Predictions of a model fitted to DFT for real and hypothetical materials (not first-principles results):

ML-r²SCAN+rVV10 gives P42/nmc Zn3P2(100) on R-3m RbSmS2(0001) (remark: this method failed a lab check) a work per unit area to separate the interface into two free surfaces of 0.43 J m-2.

ML-DFT (r2SCAN) gives Ta74P26 metallic glass (remark: a learned potential made the glass) a formation energy of -0.38 eV atom⁻¹.

ML-DFT (r2SCAN) predicts that SrMo2O5 (space group No. 51) has a modulus of elasticity in shear of 82 GPa.

ML-DFT (r2SCAN) predicts that AlGe2As (space group No. 25) has a high-frequency relative permittivity of 12.1.

ML-DFT (r2SCAN) predicts that Sc6GeSe2S3 (space group No. 12) has a plasma energy ħω_p of 3.86 eV.

ML-r²SCAN+rVV10 with HSE06 band edges predicts that 1L-PtSe2 contacted by Td-WTe2 (remark: this method failed a lab check) has an electron Schottky barrier of 0.74 eV.

ML-r²SCAN+U+rVV10 predicts that the (001) surface of K2La2Zr3O10 (space group I4/mmm) has an ionization energy of 4.69 eV.

ML-r²SCAN+rVV10 gives the FeB-structured hafnium monosilicide (111)–platinum (111) interface (remark: this method failed a lab check) a reversible work per unit area to separate the interface into two free surfaces of 4.75 J m-2.

ML-hybrid DFT (HSE06) predicts that CaIn2Se4 (space group No. 70) has an estimated bandgap energy of 2.51 eV.

ML-DFT (r2SCAN) predicts that NaAgV2O4Br4 (space group No. 2) has a m_e* of 7.7 m_e.

ML-DFT (r2SCAN) predicts that KNaRa2H2F4(100) (space group No. 71) has a surface energy σ of 0.42 J m-2.

ML-r²SCAN+rVV10 with HSE06 band edges predicts that 1L-HfS2 contacted by iridium (100) (remark: this method failed a lab check) has an electron Schottky barrier of 0.67 eV.

ML-DFT (r2SCAN) gives Zr12In3Sb (space group No. 47) a bulk elastic modulus of 101 GPa.

ML-r²SCAN+rVV10 predicts that a-Si38Ta30S32 (remark: a learned potential made the glass) has a formation energy of -0.43 eV atom⁻¹.

ML-r²SCAN+rVV10 with HSE06 band edges gives Pt(111) on B2O3(01−11) (trigonal boria structure) an electron Schottky barrier of 4.28 eV.

ML-hybrid DFT (HSE06) gives amorphous 39Ta2O5-23.6Al2O3-37.4SiO2 (mol%) (remark: a learned potential made the glass) an estimated band gap including tail states of 4.84 eV.